Estimates from a network trained on simulations for possibly hypothetical materials (not calculations):

Within ML-r2SCAN+rVV10, Na$_2$Cu$_2$MgI$_6$ (space group P2$_1$/m) is found to have a modulus of rigidity of 8.7 GPa.
amorphous 59TiO$_2$–41TeO$_2$ (mol%) was studied in ML-r2SCAN+rVV10 (remark: a learned potential made the glass), where its ρ equals 4.63 g/cm3.
A Li-on-Hg substitution (Li$_{Hg}$) in ordered Hg$_{0.5}$Cd$_{0.5}$Se$_{0.5}$S$_{0.5}$ (space group R3m) (defect formation energy minimized over growth conditions) was studied in ML-r2SCAN+rVV10 with HSE06 band edges (remark: further charges may be stable), where its energy of defect formation with the Fermi level at the gap centre equals 0.35 eV.
Within ML-r2SCAN+rVV10, the HfTe$_2$/monolayer h-BN contact is found to have a rigid work of separation of 0.25 J m⁻².